Surrogate-model predictions for known or invented materials.

formula & symmetry & case & functional & remark & result \\
\hline
hexagonal LiO (11-20)/tetragonal SnO2 (110) stack, fit 2 & - & - & ML-r2SCAN+rVV10 with HSE06 band edges & - & barrier height for holes going from the film to the substrate 0.96 eV \\
(011)-oriented triclinic ordered BaMgSi0.75Ge0.25S4 surface & P1 & from the bulk band edges & ML-r2SCAN+rVV10 & - & ionization potential (IP) 5.84 eV \\
a-Zr27.5Ti3.8Ba3.1O65.6 & - & - & ML-r2SCAN+rVV10 & a learned potential made the glass & per-atom formation energy -3.62 eV atom⁻¹ \\
YAl3Ge3 & Cmc21 & - & ML-DFT (r2SCAN) & - & compression modulus 73 GPa \\
monoclinic NpSc2K2S6 & C2/m & Np diffusing interstitially, ion charge: 1, path: the easiest & ML-HSE06 on a learned potential's paths & - & migration energy 1.69 eV \\
La3InO6 & Cmc21 & N on O's site, in the growth that favours it most & ML-r2SCAN with HSE06 band edges & further charges may be stable & formation energy (EF = Eg/2) 2.62 eV \\
Bi(0001) on ZrO2(210) (polar orthorhombic hafnia structure) & - & - & ML-r2SCAN+rVV10 & this method failed a lab check & interfacial cleavage energy 0.48 J/m² \\
orthorhombic Y2SeS2 & Pnma & - & ML-r2SCAN+rVV10 & - & compression modulus 80 GPa \\
(21-30)-oriented hexagonal AlZr5Se3 surface & P63/mcm & - & ML-DFT (r2SCAN) & - & work function 3.55 eV \\
tetragonal Ga2Cu4Ti & I4/mmm & - & ML-DFT (r2SCAN) & - & compression modulus 142 GPa \\
(001)-oriented monoclinic CdMg5O6 surface & C2/m & from the bulk band edges & ML-hybrid DFT (HSE06) & - & ionization potential (IP) 5.56 eV \\
monoclinic RbYS2O8 & P21/m & - & ML-DFT (r2SCAN) & - & hole effective mass 10.0 m₀ \\
orthorhombic Ga5As3S3 & Pmm2 & Pm-on-Ga substitution, at the allowed chemical potentials that minimize its formation energy & ML-r2SCAN with HSE06 band edges & further charges may be stable & formation energy (EF = Eg/2) 1.70 eV \\
monoclinic H2CuP2O7 & C2/c & - & ML-r2SCAN and HSE06 & - & total (electronic + ionic) dielectric constant 5.40 \\
Ca4SiAs & I4mm & - & ML-DFT (PBEsol) & - & compression modulus 38.4 GPa \\
orthorhombic ordered In2.5Ga0.5Bi & Imm2 & - & ML-r2SCAN+rVV10 & - & shear elastic modulus 7.7 GPa \\